1. SrICl (P4/nmm): ML-r2SCAN average longitudinal optical (LO) phonon energy 20.4 meV
2. Cu3MgCr8Se16 (R3m): ML-r2SCAN elastic tensor component C44 25.9 GPa
3. Sr2Cu3Si (Pmm2): ML-r2SCAN mass density 4.92 g/cm3
4. Tl2SnCl4 (P4/mmm), at a temperature of 300 K: ML-r²SCAN+rVV10 κ_L,c 0.53 W/(m·K)
5. Co4PtCu5 (P4/mmm): ML-r2SCAN cell volume per atom 11.6 A^3/atom
6. Ho8Bi7IrO24 (P-1): ML-r2SCAN (remark: 4f moments left out) spontaneous magnetization 0.008 T
7. Ba2Ir2GaSi (Amm2): ML-r²SCAN+rVV10 cohesive energy E_c 5.24 eV per atom
8. CaMgSbI (R-3m): ML-r²SCAN+rVV10 shifted to the HSE06 gap ordinary-ray index of refraction at a wavelength of 589 nm 2.77